Estimates for ideal, clean interfaces

When Fm-3m BaS(100) on R-3m RbDyO2(0001) is calculated with ML-r2SCAN+rVV10, the interfacial work of separation is 0.17 J/m2.
When Pm-3m VIr3(111) on Fm-3m Ag(111) is calculated with ML-r2SCAN+rVV10, the interfacial work of separation is 2.96 J/m2.
When the CuTe(001) [Pmmn]/GaP(111)A [F-43m] interface is calculated with ML-r2SCAN+rVV10 (remark: this method failed a lab check: work of separation), the interfacial work of separation is 0.37 J/m2.
We ran ML-r2SCAN+rVV10 on the VH2(110) [Fm-3m]/BaAgSb(10-10) [P63/mmc] interface (remark: this method failed a lab check: work of separation) and found that its interfacial work of separation is 0.93 J/m2.